Q: What does ML-HSE give for V2Ga3AsO12 (P-3m1)?
A: The predicted E_gap is 3.7 eV.

Task: estimate the ML-r2SCAN+rVV10 with HSE06 band edges result for 2H-AgAlO2(10-10) covered by wurtz-stannite Cu2ZnSiS4(010).
Answer: valence band discontinuity ΔEv (positive if higher in Cu2ZnSiS4) 1.2 eV

Q: What does ML-r²SCAN give for Rh2P on diamond(001)?
A: The interface energy E_int is 4.4 J m⁻².

Q: What does ML-r2SCAN+rVV10 give for cubic VN(100)/hexagonal WN(0001) (remark: this method failed a lab check)?
A: The interfacial work of separation is 4.3 J m⁻².

Task: estimate the ML-r2SCAN+U result for MgIn2TiO6 (R3).
Answer: bulk modulus B 169 GPa

Task: estimate the ML-r²SCAN result for Rb3TcH8 (P-3) (remark: without LO-TO splitting).
Answer: top zone-centre optical mode 1912 cm⁻¹

Q: What does ML-r²SCAN give for Ag5Sn8Te3Pd3 (C2/c)?
A: The ρ(300 K) is 61 uOhm cm.

Task: estimate the ML-r2SCAN+rVV10 result for InCdPbBr5 (#15).
Answer: hole effective mass mh* 1.6 m_0

Q: What does ML-r²SCAN give for InThBaP3 (#63) (at 300 K)?
A: The isotopically pure κph is 2.9 W m⁻¹ K⁻¹.

Task: estimate the ML-r²SCAN result for the InTiYO(150) surface (#63).
Answer: meta-GGA (r2SCAN) adsorption energy for *H -0.9 eV

Q: What does ML-HSE give for CaMgPb2O6 (#12)?
A: The formation energy from the elements is -1.6 eV/atom.

Task: estimate the ML-r²SCAN result for MgCu6Zn6 (Immm).
Answer: ρ(300 K) 8 uOhm cm

Q: What does ML-r²SCAN give for RuMn2Zr3 (#123)?
A: The predicted E_gap is 0.0 eV.

Task: estimate the ML-RPBE result for the MgLaNTe(001) surface (#129).
Answer: DFT (RPBE) adsorption energy for H* 1.2 eV

Q: What does ML-r2SCAN+U give for MgSnYO4 (P4122)?
A: The hole effective mass mh* is 4 m_0.

Q: What does ML-r2SCAN+U+rVV10 give for CuY3Ge2S6O2 (#136)?
A: The hole effective mass mh* is 1.8 m_0.

Q: What does ML-r²SCAN give for RuTa3C (#63)?
A: The predicted E_gap is 0.0 eV.

Task: estimate the ML-r²SCAN result for the Ni7Ru5(061) surface (#65).
Answer: WF 5.0 eV

Q: What does ML-RPBE give for the Tl5Pd19(001) surface (#47)?
A: The DFT (RPBE) adsorption energy for H* is -0.4 eV.

Task: estimate the ML-r²SCAN result for C11H13ClN2O2 (#4).
Answer: ε∞ (r2SCAN) 2.8

Task: estimate the ML-r²SCAN result for AlRu2As (#123).
Answer: predicted E_gap 0.0 eV

Q: What does an ML model of a learned potential give for melt-quenched amorphous Al0.7Si0.22La0.08O1.61?
A: The ρ is 3.1 g/cm^3.

Task: estimate the ML-HSE06 + SOC result for the interface of GaSb with In0.4375Ga0.5625As, pseudomorphic on In0.4375Al0.5625As0.4375P0.5625(001) (remark: this method failed a lab check).
Answer: valence band discontinuity ΔEv (positive if higher in GaSb) 1.0 eV

Q: What does ML-HSE give for the TiLu2O5(150) surface (#63) (from the bulk band edges)?
A: The E_vac − E_VBM is 7.0 eV.